Estimates, from a fitted model

Columns: ML-estimated forbidden gap [electron volts]; ML-estimated high-frequency dielectric constant
Al0.7Ga0.3P (F-43m): 2.43 7.9
Cu3.68Ni0.32O3: 1.57 6.6
MgNiS2O8: 4.81 2.8
Na2NFO3: 4.86 2.0
RbIn0.85Lu0.15O2: 3.58 3.6
Cd2HgMgSe4: 1.59 6.2
Cu2HfIn2O6: 2.24 4.5
Ge3S10Sb2Tl2: 2.15 6.9
As3ClK2O6: 4.04 2.9
Cu1.87Ag0.13ZnSnSe4: 1.00 9
BaGaOP: 2.02 6.4
Cu3Nb2S8: 1.68 6.8
BEuO2S (Cmc2_1): 2.45 4.3
Cd2SeTe: 1.44 6.7
AlCdSbTe: 1.77 9
KYS0.4O1.6: 4.87 3.6
lithium rubidium molybdate: 4.42 2.7
CaCsCl0.25F2.75: 9.47 2.2
Sr0.96Hg0.04F2: 8.74 2.0
SnZr0.2Ti0.8Se3: 0.69 14
Er2HgS4: 1.95 5.9
Rb2Cs4PtPd2Cl12: 1.80 2.7
B6Ge16O51Zn10: 4.87 3.1
Ba0.8Sr0.2ZrO3: 4.96 4.3
Tl2WO4: 3.41 4.2
LaCoSe3: 0.39 12
KCuGaO3: 1.90 3.5
Cu0.5GePb1.645Bi0.105S4: 1.44 9
Gd0.3Dy0.7VO4: 3.59 4.0
RbInSn1.5Ge1.5Te8: 0.82 9
Ag17Er6GeK3Te21: 0.90 9
Ca0.95Zn0.05S: 4.42 4.5